Properties predicted by machine learning for known or invented materials

formula; method; remark; result
RuO₂/H-terminated diamond(111) contact; ML-r2SCAN with HSE06 band edges; this method failed a lab check; electron barrier 4.8 eV
non-crystalline W₀.₅₆B₀.₃₈Ni₀.₀₆; ML-r²SCAN; a learned potential made the glass; density 15.5 g/cm³
ML SnS₂ in contact with NiTe₂; ML-r2SCAN+rVV10; -; unrelaxed work of separation 0.3 J/m²
Au(100)/hexagonal GaN(0001)A; ML-r2SCAN+rVV10 with HSE06 band edges; this method failed a lab check; electron barrier 1.0 eV